Predictions of a model fitted to DFT for possibly hypothetical materials:

With ML-r²SCAN+U and PBEsol+U, we obtain for CoSi2O5 in Cmcm a static permittivity of 7.1.
With ML-r²SCAN+rVV10, we obtain for C₂₅H₃₅NO₄ in P1 a static permittivity of 3.65.
With ML-r²SCAN, we obtain for ZnBe₂Se₃ in Cc a static permittivity of 8.4.
With ML-r²SCAN, we obtain for Mg3Zr3Si10C2O25 in P21/c a static permittivity of 7.4.
With ML-r²SCAN, we obtain for SrCa2Ti2H14 in I4/mmm a static permittivity of 12.4.
Calculations on CuSbTe₂ in Pnma with ML-r²SCAN and r²SCAN+rVV10 yield a static permittivity of 41.4.
With ML-r²SCAN, we obtain for ScVWO7 in P21/m a static permittivity of 15.6.
Calculations on V₃TeI₄Cl₃ in Cm with ML-r²SCAN+U+rVV10 and PBEsol+U yield a static permittivity of 9.7.